At the ML-HSE level, Ru6VO12 (space group P4mm) shows a density of 7.03 g/cm^3. At the ML-r2SCAN shifted to the HSE06 gap level, NaRbO (space group P21/c) shows a birefringence at 589 nm of 0.026. According to ML-r2SCAN+rVV10, Y3Na3ZrTe8 (space group Cm) has a vibrational Helmholtz free energy at 100 K of 12.9 meV atom⁻¹. At the ML-r2SCAN+rVV10 level, Sr3Mn2Cr4In6As7 (space group P-1) shows a reflectance R(λ_dip) of 41.4 %. At the ML-r²SCAN level, Ti12Co6Ni2Sn3Ir9 (space group P1) shows a largest spin magnetic moment in an atom-centered sphere of 1.40 μ_B. At the ML-r²SCAN level, LaMg9Ga3 (space group C2/m) shows an absorptive part of the interband relative permittivity at 1.25 eV of 50.4. At the ML-r²SCAN level, Si15Ag2P10Pt3 (space group Immm) shows an elastic stiffness constant C44 of 57.3 GPa. According to ML-r2SCAN + spin-orbit coupling, YBr3 (yttrium(III) bromide) (space group R-3) has a valence-band spin-splitting constant of 0.0000 eV Å. According to ML-HSE, MnGa2Se3S (space group P1) has a reflectivity below the band gap of 0.173. At the ML-r²SCAN level, SrLa2O4 (space group R3m) (at a temperature of 300 K) shows an ω at 50% κph accumulation of 49.7 cm^-1. At the ML-r2SCAN+rVV10 and r2SCAN level, Sr2TeCl2 (space group I4/mmm) shows an integrated intensity of the strongest infrared absorption band of 472 km/mol. According to ML-r²SCAN, Y2Co3Pt3 (space group Pmmm) has a transport spin polarization Pt of 14 %. According to ML-r²SCAN, Ba2Ir (space group Fm-3m) has a reflectance (λ = 550 nm) of 40.4 %. At the ML-r2SCAN+rVV10 level, Na3Ca2PaS6 (space group C2/m) shows an electron DOS mass mde of 23.0 m_e. At the ML-r2SCAN and HSE06 level, Sr6MgSn(BO3)6 (space group R-3) shows a band center of the strongest IR absorption of 1231 cm^-1. At the ML-r²SCAN level, SrTiMo2S6O (space group P-1) shows a hole density-of-states effective mass of 2.74 m_e. At the ML-r²SCAN level, GdSbO4 (space group I41md) shows an energy separation between the two lowest conduction bands of 2.78 eV. At the ML-r²SCAN level, MgNi6Al2 (space group P4/mmm) shows a reflectance (λ = 633 nm) of 65.8 %. According to ML-r²SCAN, RbNdW2O8 (space group C2/c) has a Fröhlich coupling constant α for electrons of 5.4. According to ML-r²SCAN, Eu4Y3Co6Si5 (space group P63/mmc) has a mean interband ε″ (800–2500 nm) of 33.1. At the ML-r²SCAN level, MgB2C6 (space group P21/c) shows a density of 2.15 g/cm^3. According to ML-r²SCAN, TaNb14Ir (space group P4/mmm) has an absorptive part of the interband relative permittivity at 0.75 eV of 36.4. According to ML-r²SCAN, ErV2Zn4 (space group I4/mmm) has an absorptive part of the interband relative permittivity at 2 eV of 24.2. According to ML-r²SCAN, Ti2TeO6 (space group P212121) has a maximum thickness-shear electromechanical coupling coefficient k² of 3.8 %.